# Surrogate-model predictions (not first-principles results)

With ML-r2SCAN+U, we obtain for Sr$_2$MnZrO$_6$ in Fm$\bar{3}$m (T = 300 K) a 50% thermal conductivity accumulation frequency of 159 1/cm.

Calculations on CsMn4Br9 in I41/a with ML-r2SCAN+U+rVV10 yield a vibrational Helmholtz free energy at 100 K of 12 meV per atom.

Calculations on ScGe$_2$ in Imma with ML-DFT-r2SCAN yield a vibrational Helmholtz free energy at 50 K of 30 meV per atom.

With ML-r2SCAN+rVV10, we obtain for Y$_{12}$In$_5$S in C2/m a N(E$_F$) of 0.57 per eV per atom.